Output of a DFT surrogate for materials that may not exist (not calculations)

1. Sc3O4Br [Cmcm], interstitial Rh, in the growth that favours it most: ML-r²SCAN with HSE06 band edges (remark: further charges may be stable) defect formation enthalpy with the Fermi energy at midgap 3.13 eV
2. SrMg (111) (Pm-3m)/Sr3P2O8 (0001) (R-3m): ML-r²SCAN+rVV10 with HSE06 band edges (remark: this method failed a lab check) Φ_Bn 1.98 eV
3. CuAsO3 (001) [Pnna]: ML-r²SCAN ionization energy 5.30 eV
4. RhPt5 [P-3m1], (0001) surface: ML-r²SCAN surface formation energy 1.59 J/m^2
5. Ni3Sr2Al2 [I4/mmm]: ML-r²SCAN predicted E_g 0.00 eV
6. CaSn3Te4 [I-43m]: ML-r²SCAN heat of formation -0.64 eV/atom
7. ScSn2Ga [P4/mmm]: ML-r²SCAN Drude plasma energy ħΩ_p 6.58 eV
8. PdSe2O5 [C2/c], nitrogen substitutional on oxygen: ML-HSE06 (remark: further charges may be stable) (0/-1) level relative to the valence band maximum 1.48 eV
9. amorphous SiO2/HfO2 with a mixed-oxide dipole layer (50% Ga, 50% Mo): ML-r²SCAN (remark: a learned potential made the glass; this method failed a lab check; the HfO2 is largely crystalline) threshold voltage shift -0.018 V
10. InS [Pnnm], Sr on In's site: an ML model of the study of a defect (r²SCAN, against HSE06's band edges) (remark: further charges may be stable) ΔE_f of the defect at midgap under optimal growth conditions for its formation 2.15 eV
11. Cu2NiAlS4 [I-42m]: ML-HSE06 predicted E_g 0.30 eV
12. melt-quenched amorphous Si0.46P0.34Ti0.2Ox: ML-r²SCAN+rVV10 (remark: a learned potential made the glass) formation energy -2.79 eV/atom
13. single-layer Sb2Te3/Fe (110) interface: ML-r²SCAN+rVV10 with HSE06 band edges (remark: this method failed a lab check) Φ_Bn -0.25 eV
14. amorphous Si72Y28 oxynitride with 78% N: ML-r²SCAN+rVV10 (remark: a learned potential made the glass) elastic modulus 171 GPa
15. LaIr2 on β-Ga2O3(001): ML-r²SCAN with HSE06 band edges (remark: this method failed a lab check) Φ_Bn 0.21 eV
16. Ta2Co in contact with O-terminated diamond (111): ML-r²SCAN with HSE06 band edges (remark: this method failed a lab check) Φ_Bn 3.12 eV
17. Ni(001) on B-ended ZrB2(0001) (aluminium diboride structure): ML-r²SCAN+rVV10 (remark: this method failed a lab check) work of separation 5.64 J/m^2
18. LiNi3GaO5 (151) [C2/m]: ML-r²SCAN E_ad of H using r²SCAN 0.72 eV
19. TeOBr2 (110) [Imm2]: ML-r²SCAN+rVV10 surface formation energy 0.18 J/m^2
20. scheelite calcium wolframate, calcium vacancy hopping, ion charge: 2, path: the easiest: ML-r²SCAN on a learned potential's paths diffusion barrier 1.91 eV
21. Nb3Au in contact with ZnS (001): ML-r²SCAN interface energy E_int 0.50 J/m^2
22. Ca2Zr7O16 [R-3]: ML-r²SCAN shear modulus 91 GPa
23. RhPt2Pd [P4/mmm]: ML-r²SCAN B_0 239 GPa
24. Dy2Hf2O7 pyrochlore, Hf and Dy on each other's sites, charge: 0: ML-r²SCAN swap energy ΔE_swap for two nearby atoms 1.52 eV